Output of a DFT surrogate:

Calculations on a (120)-oriented ZnAlPSe surface (space group #31) with an ML model of the study of adsorption in HSE06 (starting from r2SCAN's structures) yield an adsorption energy of S by HSE06 of 0.03 eV.

Calculations on ZnCu₄In (space group #229) with ML-PBEsol yield a resistivity at 300 K of 5.5 μΩ cm.